# Predictions of a model fitted to DFT for real and hypothetical materials

Calculations on amorphous Hf0.6Zr0.4O2 deposited on single-layer WSe2 with ML-r2SCAN with hybrid band edges (remark: a learned potential made the glass; this method failed a lab check) yield an electron tunneling barrier of 1.31 eV.

With ML-r2SCAN with hybrid band edges, we obtain for amorphous Zr0.7Ti0.3O1.35N0.34 deposited on GaN (remark: a learned potential made the glass; this method failed a lab check) an electron tunneling barrier of 0.54 eV.

With ML-r2SCAN with hybrid band edges, we obtain for amorphous Ga0.8Nb0.2O1.7 deposited on 4H-SiC (remark: a learned potential made the glass; this method failed a lab check) an electron tunneling barrier of -0.25 eV.

Calculations on amorphous Hf0.6Y0.4O1.8 deposited on 4H-SiC with ML-r2SCAN with hybrid band edges (remark: a learned potential made the glass; this method failed a lab check) yield an electron tunneling barrier of 0.59 eV.

With ML-r2SCAN with hybrid band edges, we obtain for amorphous NbTaO5 deposited on single-layer WS2 (remark: a learned potential made the glass; this method failed a lab check) an electron tunneling barrier of 0.17 eV.

With ML-r2SCAN with hybrid band edges, we obtain for amorphous La0.8Hf0.2O1.6 deposited on GaN (remark: a learned potential made the glass; this method failed a lab check) an electron tunneling barrier of 1.79 eV.

Calculations on amorphous Ga0.8In0.2O1.5 on 4H-SiC with ML-r2SCAN with hybrid band edges (remark: a learned potential made the glass; this method failed a lab check) yield an electron tunneling barrier of -1.59 eV.

With ML-r2SCAN with hybrid band edges, we obtain for amorphous Hf0.6Ti0.4O1.45P0.36 deposited on GaAs (remark: a learned potential made the glass; this method failed a lab check) an electron tunneling barrier of 1.09 eV.

Calculations on amorphous Al0.7Nb0.3O1.8 deposited on 4H-SiC with ML-r2SCAN with hybrid band edges (remark: a learned potential made the glass; this method failed a lab check) yield an electron tunneling barrier of 0.26 eV.

Calculations on amorphous P0.8Al0.2O2.3 on GaN with ML-r2SCAN with hybrid band edges (remark: a learned potential made the glass; this method failed a lab check) yield an electron tunneling barrier of 4.78 eV.

Calculations on amorphous Ta0.8La0.2O2.3 deposited on 4H-SiC with ML-r2SCAN with hybrid band edges (remark: a learned potential made the glass; this method failed a lab check) yield an electron tunneling barrier of 0.38 eV.

Calculations on amorphous Ca2La2O5 deposited on InGaAs2 with ML-r2SCAN with hybrid band edges (remark: a learned potential made the glass; this method failed a lab check) yield an electron tunneling barrier of 2.50 eV.